Estimates for ideal, clean interfaces

I41/amd Sn(100) on Pm-3m Ti3AlN(110); estimated r2SCAN+rVV10; work per unit area to separate the interface into two free surfaces: 3.15 J m⁻²
cubic Tl2PtCl6 (111)/orthorhombic SrGa2Te4 (010) stack; estimated r2SCAN+rVV10; work per unit area to separate the interface into two free surfaces: 0.49 J m⁻²
Im-3m Ta(110) on Pn-3m Cu2O(110); estimated r2SCAN+rVV10 (remark: this method failed a lab check: work of separation); work per unit area to separate the interface into two free surfaces: 3.27 J m⁻²
orthorhombic Cr3C2 (101)/tetragonal CuAlSe2 (101) stack; estimated r2SCAN+rVV10 (remark: this method failed a lab check: work of separation); work per unit area to separate the interface into two free surfaces: 1.89 J m⁻²
antiperovskite Ti3InN (111)/β-Ta2N (0001) stack; estimated r2SCAN+rVV10; work per unit area to separate the interface into two free surfaces: 5.07 J m⁻²
P6/mmm ScB2(11-20) on Pnma LaAsTe(001); estimated r2SCAN+rVV10 (remark: this method failed a lab check: work of separation); work per unit area to separate the interface into two free surfaces: 1.51 J m⁻²
A15 Nb3Te (111)/bcc K (111) stack; estimated r2SCAN+rVV10; work per unit area to separate the interface into two free surfaces: 0.78 J m⁻²
hexagonal TaSi2 (10-11)/D03 LaMg3 (111) stack; estimated r2SCAN+rVV10; work per unit area to separate the interface into two free surfaces: 2.8 J m⁻²
hexagonal C (0001)/tetragonal PdHg (111) stack; estimated r2SCAN+rVV10; work per unit area to separate the interface into two free surfaces: 0.49 J m⁻²
Cmcm NbB(010) on Fm-3m TiC(100); estimated r2SCAN+rVV10; work per unit area to separate the interface into two free surfaces: 3.76 J m⁻²
Fm-3m SnF3(100) on Pnnm RuAs2(101); estimated r2SCAN+rVV10; work per unit area to separate the interface into two free surfaces: 0.65 J m⁻²
perovskite Ti3AlC (100)/bcc Ra (110) stack; estimated r2SCAN+rVV10; work per unit area to separate the interface into two free surfaces: 1.28 J m⁻²